* amorphous Fe₀.₆₃Cu₀.₂₆B₀.₁₁: ML-r²SCAN (remark: a learned potential made the glass) mass density ρ_m 7.79 g/cm^3
* amorphous Ta47Ge33Bi20 oxide: ML-r2SCAN+rVV10 (remark: a learned potential made the glass) mass density ρ_m 6.71 g/cm^3
* amorphous Si₀.₆₁B₀.₂₆Al₀.₀₇Ti₀.₀₆O₁.₈₄: ML-r2SCAN+rVV10 (remark: a learned potential made the glass) mass density ρ_m 2.21 g/cm^3
* amorphous Te₀.₅₃Si₀.₂₇Se₀.₂: ML-r2SCAN+rVV10 (remark: a learned potential made the glass) mass density ρ_m 4.29 g/cm^3
* amorphous Fe₀.₇₄W₀.₁₄B₀.₁₂: ML-r²SCAN (remark: a learned potential made the glass) mass density ρ_m 9.73 g/cm^3
* amorphous Ta₀.₄₅Ti₀.₂₅B₀.₂₅Nb₀.₀₅: ML-r²SCAN (remark: a learned potential made the glass) mass density ρ_m 11.15 g/cm^3
* amorphous Hf₀.₅₃Al₀.₃₁Nb₀.₁₆O₁.₉₃: ML-r2SCAN+rVV10 (remark: a learned potential made the glass) mass density ρ_m 7.08 g/cm^3
* amorphous silicon zirconium oxynitride (Si₀.₈₈Zr₀.₁₂O₁.₅₃N₀.₃₁₃): ML-r2SCAN+rVV10 (remark: a learned potential made the glass) mass density ρ_m 2.71 g/cm^3
* amorphous Ga₀.₈₁Ti₀.₁₉Ox: ML-r2SCAN+rVV10 (remark: a learned potential made the glass) mass density ρ_m 4.92 g/cm^3
* amorphous gallium indium zinc oxide (In/(Ga+In+Zn) = 0.4, Zn/(Ga+In+Zn) = 0.18): ML-r2SCAN+rVV10 (remark: a learned potential made the glass) mass density ρ_m 6.02 g/cm^3
* amorphous Te₀.₅₈Se₀.₂₅Sn₀.₁Si₀.₀₇: ML-r2SCAN+rVV10 (remark: a learned potential made the glass) mass density ρ_m 5.23 g/cm^3
* amorphous yttrium barium oxynitride (Y₀.₆₁Ba₀.₃₉O₀.₇₈N₀.₃₅): ML-r2SCAN+rVV10 (remark: a learned potential made the glass) mass density ρ_m 5.14 g/cm^3
* amorphous Ta₀.₇Sc₀.₂₆Si₀.₀₄O₂.₂₂: ML-r2SCAN+rVV10 (remark: a learned potential made the glass) mass density ρ_m 6.81 g/cm^3
* amorphous Ta₀.₅P₀.₃₉Y₀.₁₁O₂.₃₉: ML-r2SCAN+rVV10 (remark: a learned potential made the glass) mass density ρ_m 5.34 g/cm^3
* amorphous Cu₀.₆₃Ti₀.₂₃Al₀.₁₄: ML-r²SCAN (remark: a learned potential made the glass) mass density ρ_m 6.81 g/cm^3
* amorphous W₀.₅₁B₀.₂₉Ta₀.₂: ML-r²SCAN (remark: a learned potential made the glass) mass density ρ_m 16.09 g/cm^3